# Learned estimates of DFT results (not first-principles results)

- Si0.58P0.24B0.11Zr0.07O2.06 glass: ML-r2SCAN+rVV10 (remark: a learned potential made the glass) formation energy -2.80 eV/atom
- NaSr3BeP3 (#63): ML-r2SCAN predicted electronic band gap 1.30 eV